Within ML-HSE06 on a learned potential's paths, interstitial strontium diffusion in Sr3MgO4 (Pnnm, No. 58) (ion charge: 1, path: the easiest) is found to have a migration energy barrier of 0.6 eV.
Scandium vacancy diffusion in Pb2Sc2O7 (Fd-3m, No. 227) (ion charge: 3, path: the easiest) was studied in ML-HSE06 on a learned potential's paths, where its migration energy barrier equals 2.0 eV.
Within ML-r2SCAN on a learned potential's paths, Si migration by the vacancy mechanism in YSi5 (P-4m2) (path: the easiest) is found to have a migration energy barrier of 0.3 eV.
Mg migration by the vacancy mechanism in MgSnP2 (I-42d) (charge: 2, path: the easiest) was studied in ML-r2SCAN on a learned potential's paths, where its migration energy barrier equals 1.0 eV.
S migration by the vacancy mechanism in Sc7Pt2S2 (C2/m) (path: the easiest) was studied in ML-r2SCAN+rVV10 on a learned potential's paths, where its migration energy barrier equals 2.5 eV.
Within ML-HSE06 on a learned potential's paths, zinc vacancy diffusion in Zn6Si3B2As2O18 (C2/c, No. 15) (ion charge: 2, path: the easiest) is found to have a migration energy barrier of 1.1 eV.
Interstitial sulfur diffusion in Ca4RhS (Im-3m, No. 229) (path: the easiest) was studied in ML-r2SCAN on a learned potential's paths, where its migration energy barrier equals 1.1 eV.
Within ML-HSE06 on a learned potential's paths, lead vacancy diffusion in Pb2GaSbS5 (Cmc2_1, No. 36) (ion charge: 2, path: the easiest) is found to have a migration energy barrier of 1.2 eV.
Within ML-r2SCAN on a learned potential's paths, Mg migration by the interstitial mechanism in Mg4Se3S (P-43m) (charge: 2, path: the easiest) is found to have a migration energy barrier of 0.9 eV.
Within ML-r2SCAN on a learned potential's paths, Li migration by the vacancy mechanism in LiLuO2 (Pnma) (charge: 1, path: the easiest) is found to have a migration energy barrier of 0.6 eV.
Within ML-r2SCAN on a learned potential's paths, Fe migration by the vacancy mechanism in BaFeGa (Pnma) (path: the easiest) is found to have a migration energy barrier of 1.2 eV.
Interstitial zinc diffusion in PdZn (Pnma, No. 62) (path: the easiest) was studied in ML-r2SCAN on a learned potential's paths, where its migration energy barrier equals 0.2 eV.
Within ML-r2SCAN+rVV10 on a learned potential's paths, interstitial sulfur diffusion in CdMgS2 (P-4m2, No. 115) (path: the easiest) is found to have a migration energy barrier of 0.6 eV.
Interstitial germanium diffusion in Mo2SiGe2 (Immm, No. 71) (path: the easiest) was studied in ML-r2SCAN on a learned potential's paths, where its migration energy barrier equals 0.4 eV.
Aluminum vacancy diffusion in AlIn7Ge3C (Pmc2_1, No. 26) (path: the easiest) was studied in ML-r2SCAN on a learned potential's paths, where its migration energy barrier equals 1.5 eV.
Interstitial carbon diffusion in ScCoBC (P4/nmm, No. 129) (path: the easiest) was studied in ML-r2SCAN on a learned potential's paths, where its migration energy barrier equals 0.9 eV.